Estimates for ideal, clean interfaces

Formula & Functional & Remark & Result \\
\hline
orthorhombic Pd7Se4(110)/trigonal MgAl2C2(10-11) junction & estimated r²SCAN+rVV10 & this method failed a lab check: work of separation & separation work 1.9 J/m^2 \\
Pm-3m SrMg(100) on R-3m Ba3V2O8(0001) & estimated r²SCAN+rVV10 & this method failed a lab check: work of separation & separation work 0.8 J/m^2 \\
cubic Fe(100)/rhombohedral Zr3O(10-11) junction & estimated r²SCAN+rVV10 & - & separation work 3.8 J/m^2 \\
cubic PtAl(100)/hexagonal Nb3Se4(10-10) junction & estimated r²SCAN+rVV10 & - & separation work 1.5 J/m^2 \\
tetragonal Mo5Ge3(101)/hexagonal Ti3Se4(10-10) junction & estimated r²SCAN+rVV10 & - & separation work 2.1 J/m^2 \\
SnSe(010) [Cmcm]/tetragonal ZnSb2O6(100) junction & estimated r²SCAN+rVV10 & - & separation work 0.7 J/m^2 \\
tetragonal OsAl2(001)/monoclinic MgV2O6(001) junction & estimated r²SCAN+rVV10 & - & separation work 2.2 J/m^2 \\
cubic Co2FeAl(100)/cubic Na(110) junction & estimated r²SCAN+rVV10 & - & separation work 1.3 J/m^2 \\
Sn(100) on MgB2(10−11) (aluminium diboride structure) & estimated r²SCAN+rVV10 & this method has passed no lab check, and failed one on pairs that react & ideal work of separation (W_sep) 1.6 J/m^2 \\
tetragonal PdHg(111)/hexagonal C(0001) junction & estimated r²SCAN+rVV10 & - & separation work 0.6 J/m^2 \\
Pnma Ni2Si(100) on P63/mmc Cr2AlC(0001) & estimated r²SCAN+rVV10 & - & separation work 4.6 J/m^2 \\
P-6m2 WN(10-10) on R-3m RbLaS2(0001) & estimated r²SCAN+rVV10 & this method failed a lab check: work of separation & separation work 0.3 J/m^2 \\
cubic VH2(110)/hexagonal Y5Ge3(0001) junction & estimated r²SCAN+rVV10 & - & separation work 2.3 J/m^2 \\
tetragonal LaSF(001)/orthorhombic Sr2Nb2O7(010) junction & estimated r²SCAN+rVV10 & - & separation work 0.5 J/m^2 \\
Cmcm BaPd(010) on Cmcm VB(010) & estimated r²SCAN+rVV10 & - & separation work 1.7 J/m^2 \\
P6/mmm HfB2(0001) on P63/mmc Co(0001) & estimated r²SCAN+rVV10 & - & separation work 4.9 J/m^2 \\
tetragonal Bi2O2Te(103)/trigonal MgBe2N2(0001) junction & estimated r²SCAN+rVV10 & - & separation work 0.7 J/m^2 \\
CuPd(110) on TaSi2(11−21) (C40 structure) & estimated r²SCAN+rVV10 & this method has passed no lab check, and failed one on pairs that react & ideal work of separation (W_sep) 3.7 J/m^2 \\
cubic MgPd(100)/hexagonal BeO(10-10) junction & estimated r²SCAN+rVV10 & this method failed a lab check: work of separation & separation work 0.9 J/m^2 \\
BaO-terminated cubic perovskite-structured BaSnO3(001)/Mg(0001) interface & estimated r²SCAN+rVV10 & this method failed a lab check: a work of adhesion's change between two substrates & ideal work of separation (W_sep) 0.7 J/m^2 \\
cubic ZrW2(111)/cubic Cu(100) junction & estimated r²SCAN+rVV10 & - & separation work 4.2 J/m^2 \\
cubic LaSb(100)/cubic HfN(100) junction & estimated r²SCAN+rVV10 & - & separation work 1.4 J/m^2 \\
rhombohedral Ga2O3(10-11)/cubic Sr3BiN(110) junction & estimated r²SCAN+rVV10 & - & separation work 1.6 J/m^2 \\
rhombohedral As(0001)/orthorhombic KAuO2(011) junction & estimated r²SCAN+rVV10 & this method failed a lab check: work of separation & separation work 0.4 J/m^2 \\